{"formula": "hexagonal MoTe2(0001) with a cubic AgCl(110) overlayer", "xc": "ML-r2SCAN+rVV10 with HSE06 band edges", "valence offset (film less substrate) [eV]": -0.81}
{"formula": "hexagonal Nb5N6 (niobium nitride)", "sg": "P6_3/mcm, #193", "xc": "ML-r2SCAN, quasi-harmonic to first order", "mean linear thermal expansion at 300 K by r2SCAN [10⁻⁶/K]": 6.1}
{"formula": "single-layer GaTe in contact with NbS2", "xc": "ML-r2SCAN+rVV10 with HSE06 band edges", "remark": "this method failed a lab check", "electron barrier [eV]": 1.80}
{"formula": "CuAlGeSe4", "sg": "I-4", "xc": "ML-r2SCAN", "remark": "without LO-TO splitting", "highest zone-center phonon frequency [cm⁻¹]": 355}